Estimates for ideal, clean interfaces

At the ML-estimated r²SCAN+rVV10 level, P63/mmc Hf(0001) on P63/mmc Ti(10-10) shows an ideal work of separation (W<sub>sep</sub>) of 4.03 J/m^2.